formula & space group & system & functional & remark & result \\
\hline
largely disordered Cd3Al/HfO2 gate stack, interfacial oxygen 2 nm⁻² & - & - & ML-r²SCAN & a learned potential made the glass; this method failed a lab check & effective work function of the metal on the dielectric 3.98 eV \\
Ca on β-Ga2O3(-201) & - & - & ML-r²SCAN & - & interfacial energy -6.42 J m-2 \\
Mg3Sb4S9 & C2/m & S vacancy & ML-r2SCAN+rVV10 with HSE06 band edges & further charges may be stable & (0/+) level relative to the valence band maximum 0.95 eV \\
rubidium manganese chloride RbMnCl4 & #13 & (11-1) face & ML-r2SCAN+rVV10 & - & ionization potential (IP) 6.97 eV \\
Ag deposited on In2AsP(001) & - & - & ML-r²SCAN & - & interfacial energy 0.74 J m-2 \\
Pr5Tl3 intermetallic & #65 & - & ML-r²SCAN & 4f levels left out & predicted E_g 0.00 eV \\
CdSiAs2(110) (I-42d) covered by YAg(100) (Pm-3m) & - & - & ML-r2SCAN+rVV10 with HSE06 band edges & this method failed a lab check & barrier height Φ_Bn 0.57 eV \\
K0.5Na0.5Ta0.5Nb0.5O3/LaAl0.5Sc0.5O3 on SrTiO3(001) & - & - & an ML model of a dielectric-dependent hybrid + spin-orbit coupling & this method failed a lab check & VBO (K0.5Na0.5Ta0.5Nb0.5O3 − LaAl0.5Sc0.5O3) -0.04 eV \\
amorphous In82Ta10Ga8 oxide & - & - & ML-r2SCAN+rVV10 & a learned potential made the glass & formation energy -1.97 eV/atom \\
Be2In9Te2As4P5 & #36 & carriers: holes & ML-HSE06 with spin-orbit coupling where it matters, averaged at 300 K, over all directions & - & average hole effective mass (HSE06) 0.42 mₑ \\
HgAlSiSb3 & #129 & - & ML-r2SCAN+rVV10 & - & formation energy from the elements 0.11 eV/atom \\
CoSc3 intermetallic & #221 & (211) face & an ML model of the study of adsorption in HSE06+D4 (starting from r2SCAN+rVV10's structures) & - & energy of adsorption of sulfur from D4-corrected HSE06 -3.88 eV \\
amorphous GeSiSe (atomic ratio Ge:Si:Se = 25:19:56) & - & - & an ML model of a learned potential & - & ρ 3.85 g cm⁻³ \\
Re(0001)/zinc blende-structured SiC(110) interface & - & - & ML-r2SCAN+rVV10 with HSE06 band edges & - & barrier height Φ_Bn 0.61 eV \\
Sn & I41/amd & dilute Sb solute & ML-r²SCAN & - & solution energy referenced to the solute's elemental chemical potential 0.15 eV \\
β-(Al0.25Ga0.75)2O3/β-(In0.25Ga0.75)2O3 interface, (010) orientation, at the in-plane lattice constant of β-Al0.5In0.5GaO3 & - & - & an ML model of a dielectric-dependent hybrid + spin-orbit coupling & this method failed a lab check & CBO (β-In0.5Ga1.5O3 − β-Al0.5Ga1.5O3) -0.79 eV \\